This document contains no calculations or measurements, only machine-learned estimates of what each named method would give. Some random noise has been added.

Density functional theory with surrogate HSE06 puts the binding energy of the complex for neutral defects (positive if bound) for a Ru interstitial defect adjacent to a Pd interstitial defect in zinc blende SiGe (ordered alloy structure) at about 0.7 eV.
Applied to an Au–Cd defect pair (Au(i)–Cd(Si)) in zinc-blende Si0.5Ge0.5 (an ordered alloy), surrogate HSE06 gives the binding energy of the complex for neutral pair from neutral constituents (energy released on pairing) as about 1.1 eV.
Checked the surrogate HSE06 complex binding energy (energy cost of separating the pair) for neutral pair from neutral constituents for Al on Si's site next to Cu on Si's site in diamond cubic Si (Fd-3m) and got about 0.6 eV.
Surrogate HSE06 predicts the binding energy of the complex for neutral defects (energy released on pairing) for Ca on Si's site next to interstitial N in diamond cubic Si (Fd-3m) to be 2.5 eV.
When a defect pair of substitutional Ta and interstitial Ta (Ta_Si–Ta_i) in Si is treated with surrogate HSE06, the Eb (neutral defects, energy released on pairing) is 1.45 eV.
Question: For an Al–Nb defect pair (Al_{Si}–Nb_{Si}) in Si-I, what is the binding energy (positive if they attract) (between neutral defects) in surrogate HSE06? Answer: 1.07 eV.
Note that the surrogate HSE06 stepwise interstitial binding energy for a monovacancy with two Bi substituted in its first shell in Ge with a single titanium interstitial attached (remark: all defects neutral) is about 1.9 eV.
With exchange and correlation described by surrogate HSE06, the binding energy of the complex for neutral defects (> 0 is attractive) for Re on Ge's site next to Se on Ge's site in zinc-blende SiGe (F-43m, an ordered alloy) is about 1.8 eV.
Note on Ag on Ge's site next to Mg on Ge's site in zinc-blende SiGe (F-43m, an ordered alloy): binding energy (positive if they attract) (between neutral defects) with surrogate HSE06 is 0.8 eV.
According to surrogate HSE06, the pair binding energy for neutral defects (energy released on pairing) for a Sn–Nb defect pair (Sn_{Si}–Nb_{Si}) in Si equals 0.6 eV.
Modelling a pair made of Nb incorporated on the Si sublattice and Al incorporated on the Si sublattice (NbSi–AlSi) in zinc-blende SiGe (F-43m, ordered alloy) with surrogate HSE06, one finds that the binding energy of the complex (positive means attraction) for neutral pair from neutral constituents is about 1.25 eV.
The E_b (neutral pair from neutral constituents, positive = bound) that surrogate HSE06 assigns to interstitial aluminum paired with a substitutional ruthenium dopant (Al_i–Ru_Si) in Si is 2.5 eV.
Modelling the chlorine interstitial added to a vacancy decorated with two Ge on adjacent substitutional sites in diamond cubic Si (remark: all defects neutral) with surrogate HSE06, one finds that the interstitial trapping energy is about 3.8 eV.
The surrogate HSE06 data give the E$_{bind}$ (neutral pair from neutral constituents, positive = bound) for the complex formed by Co at an interstitial site and a substitutional Cu impurity in Si as about 1.80 eV.
Here the capture energy (drop in energy on adding one neutral interstitial to the neutral cluster) for one gold atom in an interstitial position bound to the NV complex in diamond-cubic Ge is given by surrogate HSE06 as 4.4 eV.
